However they are worded, all statements below give machine-learned estimates of the named method's results, not calculations or measurements. Some random noise has been added.

For a pair of adjacent defects in zinc-blende ZnSe comprising interstitial W and As at a site normally held by Se, the association energy (energy released on pairing, with all species neutral) expected from ML-predicted HSE06 is 2.7 eV.
Using ML-predicted HSE06, we find that the total binding energy for a vacancy with three C and one B on neighbouring lattice sites in silicon (remark: all defects neutral) is 2.15 eV.
System: orthorhombic Si2N2O with substitutional B on the Si site sitting right next to one Te atom in place of a host O atom; functional: ML-predicted HSE06; neutral binding energy (referenced to the two isolated neutral defects, positive if pairing is favoured): 2.4 eV.
The value we adopt for the ML-predicted r2SCAN film-substrate work of separation (including relaxation, with the impurity remaining on the surface where it is more stable) of Ag(001) on Ta-ended 211 MAX-type Ta2AlC(0001) with 1.0e15 B atoms per square centimetre where the two meet (remark: not checked against measurements) is 2.3 J/m2.
The short answer is that the ML-predicted HSE06 binding energy of the added interstitial for the Mo_i defect bound to the Ge3V complex in silicon (remark: all defects neutral) is 2.5 eV.
We report the ML-predicted r2SCAN interfacial segregation energy for the P-on-Ge substitution where Hf2Si meets Ge(001) (remark: an idealized interface) as -2.2 eV.
The predicted interstitial-to-cluster binding energy for a dopant-vacancy complex of composition Zn4V in Si with an extra Cu atom between lattice sites attached (remark: all defects neutral), using ML-predicted HSE06, is 1.82 eV.
Within ML-predicted r2SCAN, the segregation energy (best interface site versus semiconductor bulk, negative values favour pile-up) for interstitial Cr at the junction of VGe2 (CrSi2 type) and Si(111) (remark: an idealized interface) comes to -2.53 eV.
The ML-predicted r2SCAN functional places the work of adhesion (energy per area to part the interface into relaxed surfaces, leaving the impurity where the energy is lower) for Au(111) in contact with AlF3(11-20) (rhombohedral trifluoride structure) across an interface containing 5.1e14 B atoms per square centimetre (remark: not checked against measurements) at 0.1 J/m².
The predicted impurity-modified work of separation for the Au(111)/TiN(001) (rock salt structure) boundary decorated with Cl impurities at 1.0e15 cm⁻² (remark: not checked against measurements), using ML-predicted r2SCAN, is about 0.15 J/m2.
This section concerns substitutional Se on the Si site at the buried interface of Sb-covered Si(111) (remark: an idealized interface), whose bulk-to-interface transfer energy (dopant energy at the best interface site minus that in the semiconductor) in ML-predicted r2SCAN is -1.7 eV.
For the H-on-Se substitution paired with an adsorbed Fe atom at nearest-neighbour distance in monolayer WSe2 (remark: all defects neutral), we find the ML-predicted HSE06 defect-defect binding energy to be about 2.0 eV.
ML-predicted HSE06 | zinc-blende BAs containing the W_B substitutional defect and the As monovacancy as nearest neighbours | pair binding strength (energy by which the neutral pair lies below its separate neutral constituents) | 3.15 eV
[ML-predicted r2SCAN] The segregation energy (final minus initial energy as the dopant leaves the semiconductor interior for the best interface site) for interstitial Co at the interface between Ni3Si and SiGe(001) (remark: an idealized interface) is -2.1 eV.
The solute segregation energy (energy with the dopant at its preferred interface site less that with it in the semiconductor) for the S interstitial located at the SiGe(001)/Pd3P (relaxed from COD 1539070) boundary (remark: an idealized interface), according to ML-predicted r2SCAN, is -3.25 eV.
Method: ML-predicted r2SCAN; property: separation energy per unit area (after relaxation, impurity kept on the side that minimizes the energy); structure: TiN(001) bonded to tetragonal zirconia-type HfO2(101) with 1/3 ML of N in between (remark: not checked against measurements); value: 0.9 J/m2.
